{"compound": "Pd4Al3", "space_group": "P-1", "method": "ML-r²SCAN", "plasma frequency along the direction where it is lowest [eV]": 5.00}
{"compound": "orthorhombic RuZnZr2", "space_group": "Pcca, no. 54", "method": "ML-GGA-PBEsol", "Young modulus [GPa]": 148}
{"compound": "AgCd2ScPo2Te2", "space_group": "C2/c", "method": "ML-r2SCAN+rVV10", "volume [Å3/atom]": 32.1}
{"compound": "tetragonal Ca2Ir3PdPt4", "space_group": "P-4m2, no. 115", "method": "ML-r²SCAN", "bare intraband plasma frequency ħω_p [eV]": 3.87}
{"compound": "rhombohedral Co4LaMg3", "space_group": "R-3m, no. 166", "method": "ML-r²SCAN", "ε″ (interband, 5 eV)": 5.23}
{"compound": "YSeF", "space_group": "P63/mmc", "system": "F vacancy, in the growth that favours it most", "method": "ML-r2SCAN with HSE06 band edges", "remark": "further charges may be stable", "charge-state +1 formation energy (EF at the VB maximum) [eV]": -2.17}
{"compound": "orthorhombic InK5Te4", "space_group": "Pbca, no. 61", "method": "ML-r2SCAN+rVV10", "net spin moment [Bohr magnetons per atom]": 0.000}
{"compound": "monoclinic Mn3Si8Ta4Y2", "space_group": "Cm, no. 8", "method": "ML-r²SCAN", "elastic stiffness constant C66 [GPa]": 112.3}